However they are worded, all statements below give machine-learned estimates of the named method's results, not calculations or measurements. Some random noise has been added.

Evaluating the interfacial work of separation for Co-ended FeSi-type CoSi(111) coated with Sn(100), with 1.29 ML of Cl at the boundary (remark: this method has passed no lab check, and failed one on pairs that react) with ML-estimated r2SCAN+rVV10 gives 1.1 J/m².
Entry for an overlayer of Ga(010) on wurtzite-type BeO(11-20) with a sheet density of 2.0e14 N atoms per cm² at the buried interface (remark: not checked against measurements): ML-estimated r2SCAN relaxed interfacial work of separation = 0.5 J/m2.
Property: interfacial work of separation (both surfaces relaxed, impurity retained by the one that binds it more strongly); system: the interface between Ta(110) and corundum-type Al2O3(11-20) containing C at 0.70 monolayer coverage (remark: this method failed a lab check: a work of adhesion's change between two substrates); ML-estimated r2SCAN+rVV10 value: about 1.9 J/m2.
The relaxed separation work obtained with ML-estimated r2SCAN for the Mo(110)/ScB2(10-11) (aluminium diboride structure) junction incorporating Si at a dose of 6.0e14 cm^-2 (remark: not checked against measurements) is 2.4 J/m2.
The entry for TaN(110) (rock salt structure) covered first with an amount of B equivalent to 1.22 ML and then with Pb(001) (remark: not checked against measurements) records the ML-estimated r2SCAN relaxed film-substrate work of separation as 1.2 J/m2.
For baddeleyite-type ZrO2(-111) covered first with O at 6.0 atoms per nm² and then with Ag(111) (remark: this method failed a lab check: a work of adhesion's change between two substrates), the work of separation (relaxed, with the impurity staying on whichever surface gives the lower energy) expected from ML-estimated r2SCAN+rVV10 is 1.4 J/m².
The ML-estimated r2SCAN prediction for the relaxed work of adhesion of a film of Cu(111) on β-gallia-type Ga2O3(010) with 0.20 ML of Al at the interface (remark: not checked against measurements) is 1.47 J/m2.
We report the ML-estimated r2SCAN film-substrate work of separation (including relaxation, with the impurity remaining on the surface where it is more stable) for Ir(111) bonded to Pt-ended delafossite-type PtCoO2(0001) with 8.3e14 H atoms per square centimetre in between (remark: not checked against measurements) as about 2.58 J/m2.
Turning to the Al3Sc(111)/PtCoO2(01-12) (delafossite structure) boundary decorated with C at a coverage of 0.56 ML (remark: this method has passed no lab check, and failed one on pairs that react), the ML-estimated r2SCAN+rVV10 film-substrate work of separation (including relaxation, with the impurity remaining on the surface where it is more stable) amounts to about 1.7 J/m2.
The ML-estimated r2SCAN+rVV10 result for the interfacial work of separation (both surfaces relaxed, impurity retained by the one that binds it more strongly) of baddeleyite-type ZrO2(-111) coated with Ag(001), with Mg at a coverage of 1/2 ML at the boundary (remark: this method failed a lab check: a work of adhesion's change between two substrates) is 1.1 J/m².
According to ML-estimated r2SCAN, the relaxed work of separation (cost per unit area of detaching the film, with the impurity on the more favourable face) for Ni(001)/baddeleyite-type ZrO2(-111) with 9.0 atoms/nm² of Al between film and substrate (remark: not checked against measurements) equals 1.37 J/m2.
If you need the relaxed work of separation (impurity left on the energetically preferred surface) for a film of Re(0001) on molybdenum disilicide-type MoSi2(001) with B at 1/4 monolayer coverage at the interface (remark: this method has passed no lab check, and failed one on pairs that react), ML-estimated r2SCAN+rVV10 gives 4.58 J/m2.
Property: work of separation after relaxation; system: the V(110)/MgAl2O4(001) (spinel structure) boundary decorated with 0.47 ML of S (remark: this method failed a lab check: a work of adhesion's change between two substrates); ML-estimated r2SCAN+rVV10 value: about 0.57 J/m².
System: the Nb(110)/Al2O3(11-20) (corundum structure) boundary decorated with 0.20 ML of Cl (remark: this method failed a lab check: a work of adhesion's change between two substrates); functional: ML-estimated r2SCAN+rVV10; separation energy per unit area (after relaxation, impurity kept on the side that minimizes the energy): 0.8 J/m².
